Estimates from a network trained on simulations for possibly hypothetical materials.

ZnSe0.8125S0.1875/Al0.3125Ga0.6875As0.8125Sb0.1875, strained to In0.875Al0.125As (001) by ML-HSE06+SOC (remark: this method failed a lab check) => conduction-band edge of Al0.3125Ga0.6875As0.8125Sb0.1875 above that of ZnS0.1875Se0.8125 0.0 eV